Provenance: each value below was estimated by a machine-learned model emulating the named method, and none was calculated or measured. Some random noise has been added.

For a system consisting of the SeNV cluster in diamond-cubic Ge (Fd-3m) (remark: all defects neutral), the ML-estimated HSE06 total binding energy is 3.9 eV.
The E_b (isolated defects minus complex) for neutral defects obtained with ML-estimated HSE06 for substitutional carbon next to a gold interstitial in diamond cubic elemental silicon is about 0.0 eV.
According to ML-estimated HSE06, the pairing energy (neutral defects, energy released on pairing) for substitutional ruthenium adjacent to a germanium vacancy in diamond-cubic Ge equals 2.1 eV.
What does ML-estimated HSE06 give for the pair binding energy (positive means attraction) for neutral pair from neutral constituents of Na on Ge's site next to interstitial Au in diamond-cubic Ge (Fd-3m)? 3.3 eV.
Our ML-estimated HSE06 estimate of the pair binding energy for neutral defects (positive = bound) for the Sc_Ge–C_Ge pair in zinc-blende SiGe (ordered alloy structure) is about 0.5 eV.
Method: ML-estimated HSE06; property: binding energy for neutral pair from neutral constituents (positive means attraction); structure: the Ta–Al complex (Ta_i–Al_Ge) in zinc-blende SiGe (F-43m, no. 216, an ordered alloy); value: 1.63 eV.
Based on ML-estimated HSE06, the binding energy (positive if they attract) (between neutral defects) for Pt on Ge's site next to interstitial Au in diamond-cubic Ge (Fd-3m) is estimated at about 1.1 eV.
